Estimates, from a fitted model

For each compound: ML-estimated E_g [eV]; ML-estimated bulk modulus B [GPa]; ML-estimated thermal conductivity [W/(m K)]
SrPr0.05Gd0.95CoO4 = 2.2 140 2.7
VSrNaO4 = 3.7 63 2.5
Ga1.01Cu0.7Se2.3 = 1.4 49 3.1
Bi13K9Se24 = 0.8 34 0.77
Ga1.74Sn0.26O3 = 4.7 170 6.2
SnH6SNCl3 = 3.3 14 0.73
EuLa0.94Nd0.06CuSe3 = 1.7 51 1.1
Y2NdNiO6 = 1.5 160 2.4